Estimates, from a fitted model

# ML-estimated highest phonon frequency [cm⁻¹]; ML-estimated volume per atom V₀ [Å³]; ML-estimated thermal conductivity λ [W/(m K)]; ML-estimated linear thermal expansion coefficient [ppm/K]
TiFeBi0.85Nd0.15PbO6 711, 12.85, 1.6, 8.1
Li4Nb6O17 878, 11.43, 2.6, 12.4
Cs2ScC5N6O 2390, 20.0, 1.5, 15.7
YInGa 227, 23.1, 17, 14.9
ZrSbSe 228, 22.7, 5.3, 11.1
EuCo2P1.9N0.1 397, 15.59, 14, 13.2
Yb4Ni2PbS9 349, 20.3, 1.4, 12.6
Rb2ReH9 2013, 13.66, 1.6, 36.5
Tb3FeO6 660, 13.46, 3.9, 8.5
NaBa2O6Cl 843, 14.08, 1.9, 25.6
NaTa(GeO3)3 993, 14.08, 2.3, 5.0
LiCoSi2 502, 12.24, 20, 13.0
NaCPS 1535, 21.6, 2.6, 26.8
NdH2SeO5F [P21/c] 1988, 12.09, 1.4, 17.0
Pb5Se2I6 126, 36.4, 0.37, 26.3
Rb4Fe6Ge3O17 845, 14.40, 3.2, 9.8